{"compound": "Ta3Sb gate on amorphous HfO2, with 4.5 O/nm² at the interface", "method": "ML-r²SCAN", "remark": "a learned potential made the glass; this method failed a lab check", "EWF [eV]": 4.13}
{"compound": "crystalline TaVC2 gate on amorphous ZrO2, with 7 O/nm² at the interface", "method": "ML-r²SCAN", "remark": "a learned potential made the glass; this method failed a lab check", "EWF [eV]": 3.98}
{"compound": "V3Cr gate on amorphous HfSiO4", "method": "ML-r²SCAN", "remark": "a learned potential made the glass; this method failed a lab check", "EWF [eV]": 4.09}
{"compound": "crystalline AlV gate on amorphous HfO2", "method": "ML-r²SCAN", "remark": "a learned potential made the glass; this method failed a lab check", "EWF [eV]": 3.71}
{"compound": "AgIn gate on amorphous Al2O3", "method": "ML-r²SCAN", "remark": "a learned potential made the glass; this method failed a lab check", "EWF [eV]": 3.94}
{"compound": "crystalline Be3Zr on amorphous Al2O3 with 7 O/nm² between them", "method": "ML-r²SCAN", "remark": "a learned potential made the glass; this method failed a lab check", "EWF [eV]": 3.63}
{"compound": "crystalline TiC gate on amorphous HfSiO4, with 4.5 O/nm² at the interface", "method": "ML-r²SCAN", "remark": "a learned potential made the glass; this method failed a lab check", "EWF [eV]": 3.91}
{"compound": "Zr3W on amorphous SiO2", "method": "ML-r²SCAN", "remark": "a learned potential made the glass; this method failed a lab check", "EWF [eV]": 3.60}
{"compound": "Ir3Au on amorphous SiO2", "method": "ML-r²SCAN", "remark": "a learned potential made the glass; this method failed a lab check", "EWF [eV]": 4.77}
{"compound": "ReNb gate on amorphous HfSiO4", "method": "ML-r²SCAN", "remark": "a learned potential made the glass; this method failed a lab check", "EWF [eV]": 4.09}
{"compound": "crystalline HfRuN2 gate on amorphous ZrO2", "method": "ML-r²SCAN", "remark": "a learned potential made the glass; this method failed a lab check", "EWF [eV]": 3.82}
{"compound": "Sr3Tc gate on amorphous ZrO2, with 4.5 O/nm² at the interface", "method": "ML-r²SCAN", "remark": "a learned potential made the glass; this method failed a lab check", "EWF [eV]": 3.47}